Estimates, from a fitted model

Columns: ML-estimated lattice parameter a [Å]; ML-estimated volume per atom [Å³]; ML-estimated thermal conductivity [W m⁻¹ K⁻¹]; ML-estimated enthalpy of formation ΔH_f [eV/atom]; ML-estimated Debye temperature [K]
Ti6BPt2 (P-62m, no. 189) | 6.98, 15.1, 13.3, -0.68, 388
Pb0.38Si0.02Sn0.4In0.2Te (Fm-3m, no. 225) | 6.82, 32, 1.14, -0.33, 170
Al0.8Co6.32Rh0.1936W0.6864 (Pm-3m) | 4.634, 11.7, 19.2, -0.10, 438